Estimates, from a fitted model

Columns: ML-estimated elastic stiffness constant C11 [GPa]; ML-estimated formation enthalpy [eV/at.]
Hf3Mn3Al2O12: 292 -3.21
Ti0.6Al0.4: 203 -0.37
Ba3In2F12: 89 -3.54
ZnN2: 103 0.12
Mo3Sb4.44Te2.56: 166 -0.19
Tm2(SeO4)3: 102 -1.78
TmZrPt3: 256 -1.17
cubic Ni0.88Au0.12 (Fm-3m): 245 -0.02
Cs2SeBr6: 19.3 -1.08
Os3Au: 517 0.29
MnBrF: 73 -2.07
F2: 6.3 -0.22
Li54Mn23Al23: 58 -0.13
K2AgInCl6: 41.9 -1.61
Cd3As1.9P0.1: 77 -0.13
SrErPd4: 152 -0.78